formula, space group, method, result
rhombohedral BaAg₅Pd₂F₁₃, "R32, No. 155", ML-DFT (r2SCAN), effective mass of a hole (m*h) 7.9 m₀
rhombohedral SrHfN₂, "R3̄m, No. 166", "ML-r2SCAN, averaged at 300 K, over all directions", mean hole effective mass mh* 0.50 m₀
triclinic LiCaYMg₃N₄, "P1, No. 1", ML-r2SCAN+rVV10, effective mass of a hole (m*h) 1.39 m₀
ZnNiSi2O6, C2/c, ML-r2SCAN+rVV10, effective mass of a hole (m*h) 7.3 m₀
ScBrF2, C2/m, ML-r2SCAN+rVV10, effective mass of a hole (m*h) 1.80 m₀
rhombohedral ScSbO₃, "R3m, No. 160", ML-DFT (r2SCAN), effective mass of a hole (m*h) 2.25 m₀
triclinic C₁₀H₁₂BrPO₄, "P1̄, No. 2", ML-r2SCAN+rVV10, effective mass of a hole (m*h) 8.8 m₀
triclinic C₁₂H₁₅FO₃, "P1̄, No. 2", ML-r2SCAN+rVV10, effective mass of a hole (m*h) 11.2 m₀
rhombohedral K₄Na₂Cd₃I₁₂, "R3, No. 146", ML-r2SCAN+rVV10, effective mass of a hole (m*h) 3.14 m₀
CsBa2Nb3O10, P4/mmm, ML-DFT (r2SCAN), effective mass of a hole (m*h) 2.82 m₀
monoclinic potassium scandium diphosphate, "P2₁/c, No. 14", ML-DFT (r2SCAN), effective mass of a hole (m*h) 7.7 m₀
trigonal Ge₂As₄SeS₁₀, "P3̄m1, No. 164", ML-r2SCAN+rVV10, effective mass of a hole (m*h) 1.04 m₀